ML estimates for materials that may not exist (not first-principles results):

ML-r²SCAN+rVV10 shifted to the HSE06 gap run on Rb4Ba3Hg3Pb7Br6O12 [Cm, monoclinic] finished: optical anisotropy Δn in the long-wavelength limit = 0.06
ML-r²SCAN+U shifted to the HSE06 gap run on Sr3CoTaO7 [Aea2, orthorhombic] finished: optical anisotropy Δn in the long-wavelength limit = 0.08
ML-r²SCAN+rVV10 shifted to the HSE06 gap run on C4H12Te6O4Hf2 [C2/c, monoclinic] finished: optical anisotropy Δn in the long-wavelength limit = 0.4
ML-r²SCAN shifted to the HSE06 gap+SOC run on Fr3(B12H12)Cl [R-3m, rhombohedral] finished: optical anisotropy Δn in the long-wavelength limit = 0.004
ML-r²SCAN shifted to the HSE06 gap+SOC run on AgBiI4 [P2/m, monoclinic] finished: optical anisotropy Δn in the long-wavelength limit = 0.18
ML-r²SCAN+rVV10 shifted to the HSE06 gap run on MnZr2S6 [P-3m1, trigonal] finished: optical anisotropy Δn in the long-wavelength limit = 0.6
ML-r²SCAN shifted to the HSE06 gap+SOC run on AgAu2TaTe4 [P-42m, tetragonal] finished: optical anisotropy Δn in the long-wavelength limit = 0.07
ML-r²SCAN shifted to the HSE06 gap run on BaAc2GaB12H20 [Pmc21, orthorhombic] finished: optical anisotropy Δn in the long-wavelength limit = 0.06
ML-r²SCAN+U shifted to the HSE06 gap run on Li5VO4F [Cc, monoclinic] finished: optical anisotropy Δn in the long-wavelength limit = 0.06
ML-r²SCAN+rVV10 shifted to the HSE06 gap run on C18H18N4O8Cu2Zn [P-1, triclinic] finished: optical anisotropy Δn in the long-wavelength limit = 0.3
ML-r²SCAN shifted to the HSE06 gap+SOC run on Ba7Ra7SnGeTe16 [R-3m, rhombohedral] finished: optical anisotropy Δn in the long-wavelength limit = 0.021
ML-r²SCAN+rVV10 shifted to the HSE06 gap run on Ag2HgSiS4 [I-4, tetragonal] finished: optical anisotropy Δn in the long-wavelength limit = 0.05